{"compound": "orthorhombic La₄Cu₃Al", "space_group": "Pmm2", "method": "ML-r2SCAN", "shear modulus [GPa]": 11.5}
{"compound": "orthorhombic Ra₄LiCo₁₂SbO₂₀", "space_group": "Cmmm", "method": "ML-r2SCAN+U", "hole mass [m_e]": 7.9}
{"compound": "orthorhombic YZn₄Si₂", "space_group": "Cmmm", "system": "(110) face", "method": "ML-r2SCAN", "work function [eV]": 3.84}
{"compound": "triclinic Zr₉VO₂₀", "space_group": "P1", "system": "(01-1) face, from the bulk band edges", "method": "ML-HSE06", "ionization energy [eV]": 6.79}
{"compound": "orthorhombic Li₂Mg₂(SO₄)₃", "space_group": "Pbcn", "system": "C on the O site (C_O)", "method": "ML-r2SCAN with HSE06 band edges", "remark": "further charges may be stable", "transition level above valence band (0/-1) [eV]": 4.83}
{"compound": "tetragonal Rb₂Sr₄SI₈", "space_group": "I4/m", "method": "ML-HSEsol", "electronic permittivity": 3.23}
{"compound": "Ca2PtO4", "space_group": "P-62m", "system": "O vacancy", "method": "ML-HSE06", "remark": "further charges may be stable", "transition level above valence band (0/-1) [eV]": 1.83}
{"compound": "Ta₂O₅-Y₂O₃ glass (39 mol% Y₂O₃, balance Ta₂O₅)", "method": "ML-r2SCAN+rVV10", "remark": "a learned potential made the glass", "Young's modulus [GPa]": 102}
{"compound": "monoclinic SbCu₂F₉", "space_group": "C2", "method": "ML-r2SCAN+U and HSE06", "static permittivity": 5.53}
{"compound": "largely disordered AuZn deposited on HfO₂, with 7 interfacial O atoms per nm²", "method": "ML-r2SCAN", "remark": "a learned potential made the glass", "unrelaxed work of separation [J/m²]": 3.80}
{"compound": "(Sr,Sn)Ox-inserted amorphous SiO₂/HfO₂ (inserted cations: 75% Sr, 25% Sn)", "method": "ML-r2SCAN", "remark": "a learned potential made the glass; this method failed a lab check; the HfO2 is largely crystalline", "threshold shift [V]": -0.914}
{"compound": "SiP2O7", "space_group": "P63/m", "system": "interstitial H, in the growth that favours it most", "method": "ML-r2SCAN with HSE06 band edges", "remark": "further charges may be stable", "formation energy with Fermi level in mid gap [eV]": 1.98}
{"compound": "Ba12SrCa6VZn13", "space_group": "R-3m", "method": "ML-r2SCAN", "bulk modulus [GPa]": 19.8}
{"compound": "perovskite gadolinium orthogallate", "system": "(012) face", "method": "ML-r2SCAN", "surface energy [J/m2]": 1.48}
{"compound": "rhombohedral potassium lanthanum sulfide", "space_group": "R-3m", "system": "K antisite on the La site (K_La), under the most favorable growth conditions for the defect", "method": "ML-r2SCAN+rVV10 with HSE06 band edges", "remark": "further charges may be stable", "formation energy with Fermi level in mid gap [eV]": 0.61}
{"compound": "tetragonal RaCuSeF", "space_group": "P4/nmm", "method": "ML-HSE06 with spin-orbit coupling where it matters, averaged at 300 K, over all directions", "mean hole mass in HSE06 [mₑ]": 0.93}